Neural-network predictions for possibly hypothetical materials (not first-principles results):

Calculations on magnesium cadmium beryllium selenide (MgCd2BeSe4) in I-4 with ML-r2SCAN+rVV10 and r2SCAN yield a piezoelectric stress coefficient e_33 maximized over crystal orientation of 0.20 C/m2.
Calculations on GdAl10Te2Au3Se16 in P-42m with ML-r2SCAN+rVV10 and r2SCAN yield a piezoelectric stress coefficient e_33 maximized over crystal orientation of 0.16 C/m2.
With ML-DFT (r2SCAN), we obtain for Ag2ZnFeTeS3 in Cm a piezoelectric stress coefficient e_33 maximized over crystal orientation of 0.33 C/m2.
With ML-DFT (r2SCAN), we obtain for iron magnesium oxide (Fe4MgO5) in I4 a piezoelectric stress coefficient e_33 maximized over crystal orientation of 0.50 C/m2.
With ML-DFT (r2SCAN), we obtain for Sr5Nb2Ge6N4O14 in P1 a piezoelectric stress coefficient e_33 maximized over crystal orientation of 0.75 C/m2.
With ML-DFT (r2SCAN), we obtain for Na2CdZn3Al2S8 in P1 a piezoelectric stress coefficient e_33 maximized over crystal orientation of 0.31 C/m2.
Calculations on LaIn3(YO3)4 in R32 with ML-DFT (r2SCAN) yield a piezoelectric stress coefficient e_33 maximized over crystal orientation of 0.22 C/m2.
With ML-DFT (r2SCAN), we obtain for Ag2Ga2Se3S in C2 a piezoelectric stress coefficient e_33 maximized over crystal orientation of 0.28 C/m2.
With ML-DFT (r2SCAN), we obtain for LiBPO4F in Cc a piezoelectric stress coefficient e_33 maximized over crystal orientation of 0.32 C/m2.
Calculations on MgSnNP in I212121 with ML-r2SCAN+rVV10 and r2SCAN yield a piezoelectric stress coefficient e_33 maximized over crystal orientation of 0.34 C/m2.
With ML-DFT (r2SCAN), we obtain for magnesium cadmium sulfide (MgCdS2) in P-4m2 a piezoelectric stress coefficient e_33 maximized over crystal orientation of 0.35 C/m2.
With ML-r2SCAN+rVV10 and r2SCAN, we obtain for magnesium zinc sulfide (Mg2ZnS3) in Cc a piezoelectric stress coefficient e_33 maximized over crystal orientation of 0.30 C/m2.
Calculations on potassium bismuth magnesium sulfide (KBi2MgS4) in Cmc21 with ML-DFT (r2SCAN) yield a piezoelectric stress coefficient e_33 maximized over crystal orientation of 1.66 C/m2.
Calculations on cadmium beryllium selenide (Cd3BeSe4) in P-43m with ML-r2SCAN+rVV10 and r2SCAN yield a piezoelectric stress coefficient e_33 maximized over crystal orientation of 0.17 C/m2.
With ML-DFT (r2SCAN), we obtain for calcium magnesium lead oxide (Ca2MgPb2O7) in P-421m a piezoelectric stress coefficient e_33 maximized over crystal orientation of 0.38 C/m2.
With ML-r2SCAN+rVV10 and r2SCAN, we obtain for K2HgSnS4 in P4mm a piezoelectric stress coefficient e_33 maximized over crystal orientation of 0.23 C/m2.
Calculations on Ag6TaNbS8 in P-4m2 with ML-r2SCAN+rVV10 and r2SCAN yield a piezoelectric stress coefficient e_33 maximized over crystal orientation of 0.04 C/m2.
With ML-DFT (r2SCAN), we obtain for sodium calcium tantalum oxide (Na2Ca3Ta2O9) in R32 a piezoelectric stress coefficient e_33 maximized over crystal orientation of 0.26 C/m2.
Calculations on ZnAlSeF5 in P1 with ML-r2SCAN+U and HSE06 yield a piezoelectric stress coefficient e_33 maximized over crystal orientation of 0.43 C/m2.
Calculations on Cd2GeSiAs4 in I-4 with ML-r2SCAN+rVV10 and r2SCAN yield a piezoelectric stress coefficient e_33 maximized over crystal orientation of 0.09 C/m2.
With ML-DFT (r2SCAN), we obtain for CuOCN in R3m a piezoelectric stress coefficient e_33 maximized over crystal orientation of 0.17 C/m2.
With ML-r2SCAN+rVV10 and r2SCAN, we obtain for BaAsS in Cm a piezoelectric stress coefficient e_33 maximized over crystal orientation of 0.23 C/m2.
With ML-DFT (r2SCAN), we obtain for Rb2MgGeSe4 in I-42m a piezoelectric stress coefficient e_33 maximized over crystal orientation of 0.10 C/m2.
Calculations on Mg2SeS in P-4m2 with ML-DFT (r2SCAN) yield a piezoelectric stress coefficient e_33 maximized over crystal orientation of 0.30 C/m2.